Estimates for ideal, clean interfaces

La(111)–YB-terminated YB2(11−21) interface by surrogate r2SCAN+rVV10 (remark: this method has passed no lab check, and failed one on pairs that react) => reversible work per unit area to separate the interface into two free surfaces 2.5 J/m²
Pnma Pt2Ge3(201) on Fm-3m Cu(110) by surrogate r2SCAN+rVV10 => work per unit area to separate the interface into two free surfaces 2.8 J/m²
Cu3Au(111)–ZnF2(110) interface by surrogate r2SCAN+rVV10 (remark: this method failed a lab check: a work of adhesion's change between two substrates) => reversible work per unit area to separate the interface into two free surfaces 0.7 J/m²
WP2(010)/TmMg(110) interface by surrogate r2SCAN+rVV10 => work per unit area to separate the interface into two free surfaces 3.1 J/m²
WC(10-10)/Al4CO4(010) interface by surrogate r2SCAN+rVV10 (remark: this method failed a lab check: work of separation) => work per unit area to separate the interface into two free surfaces 1.5 J/m²
Rh(110)/BaMoO4(112) interface by surrogate r2SCAN+rVV10 (remark: this method failed a lab check: work of separation) => work per unit area to separate the interface into two free surfaces 1.2 J/m²
Fm-3m Al(111) on Fm-3m Fe3Al(100) by surrogate r2SCAN+rVV10 => work per unit area to separate the interface into two free surfaces 3.6 J/m²
LaPd3(110)/Cu2O(110) interface by surrogate r2SCAN+rVV10 (remark: this method failed a lab check: work of separation) => work per unit area to separate the interface into two free surfaces 2.9 J/m²
Im-3m Nb(100) on Pm-3m ScAl3(100) by surrogate r2SCAN+rVV10 => work per unit area to separate the interface into two free surfaces 3.6 J/m²
SrHg(111)/Ru(0001) interface by surrogate r2SCAN+rVV10 => work per unit area to separate the interface into two free surfaces 2.3 J/m²
Ca4Sb2O(001)/MgWO4(010) interface by surrogate r2SCAN+rVV10 => work per unit area to separate the interface into two free surfaces 0.9 J/m²
Al(111)/BaZnO2(0001) interface by surrogate r2SCAN+rVV10 (remark: this method failed a lab check: work of separation) => work per unit area to separate the interface into two free surfaces 1.3 J/m²
BaZnOS(110)/InN(10-10) interface by surrogate r2SCAN+rVV10 => work per unit area to separate the interface into two free surfaces 1.6 J/m²
AgBr(110)/TiCoSb(110) interface by surrogate r2SCAN+rVV10 => work per unit area to separate the interface into two free surfaces 1.6 J/m²
PaAs(100)/BaNb4O6(001) interface by surrogate r2SCAN+rVV10 => work per unit area to separate the interface into two free surfaces 2.3 J/m²
Fm-3m NiSi2(110) on R-3m GeSb2Te4(0001) by surrogate r2SCAN+rVV10 (remark: this method failed a lab check: work of separation) => work per unit area to separate the interface into two free surfaces 0.5 J/m²
Fm-3m MgO(100) on R-3m Cs2O(10-14) by surrogate r2SCAN+rVV10 => work per unit area to separate the interface into two free surfaces 0.6 J/m²
V3Sn(110)/Mo5Si3(110) interface by surrogate r2SCAN+rVV10 => work per unit area to separate the interface into two free surfaces 5.7 J/m²
Pnma PdSi(101) on P42/mnm RuO2(100) by surrogate r2SCAN+rVV10 => work per unit area to separate the interface into two free surfaces 2.4 J/m²
BaHfN2(001)/ScPO4(110) interface by surrogate r2SCAN+rVV10 => work per unit area to separate the interface into two free surfaces 0.6 J/m²
BaCeO3(010)/rhombohedral GeTe(11-20) interface by surrogate r2SCAN+rVV10 => work per unit area to separate the interface into two free surfaces 0.8 J/m²
Pm-3m ThTe(110) on Fm-3m Cu(111) by surrogate r2SCAN+rVV10 => work per unit area to separate the interface into two free surfaces 2.2 J/m²
GaP(110)/LaTaO4(001) interface by surrogate r2SCAN+rVV10 => work per unit area to separate the interface into two free surfaces 0.9 J/m²
PdSi(011)/ThRh3(100) interface by surrogate r2SCAN+rVV10 => work per unit area to separate the interface into two free surfaces 4.7 J/m²
MgF2(110)/CaBr2(010) interface by surrogate r2SCAN+rVV10 => work per unit area to separate the interface into two free surfaces 0.8 J/m²
SrPd2(111)/K3P(10-10) interface by surrogate r2SCAN+rVV10 (remark: this method failed a lab check: work of separation) => work per unit area to separate the interface into two free surfaces 1.1 J/m²
Ga(010)–polar orthorhombic hafnia-type HfO2(210) interface by surrogate r2SCAN+rVV10 (remark: this method failed a lab check: a work of adhesion's change between two substrates) => reversible work per unit area to separate the interface into two free surfaces 0.9 J/m²
P63/mmc Cr2AlC(0001) on P63/mmc Al5C3N(0001) by surrogate r2SCAN+rVV10 (remark: this method failed a lab check: work of separation) => work per unit area to separate the interface into two free surfaces 2.3 J/m²
P-6m2 WC(11-20) on Pnma PdGe(011) by surrogate r2SCAN+rVV10 => work per unit area to separate the interface into two free surfaces 2.6 J/m²
LiRhO2(10-14)/InP(100) interface by surrogate r2SCAN+rVV10 => work per unit area to separate the interface into two free surfaces 1.7 J/m²
NiSi(011)/hexagonal C(0001) interface by surrogate r2SCAN+rVV10 => work per unit area to separate the interface into two free surfaces 0.4 J/m²
NiAl(111)/RuB2(110) interface by surrogate r2SCAN+rVV10 => work per unit area to separate the interface into two free surfaces 3.7 J/m²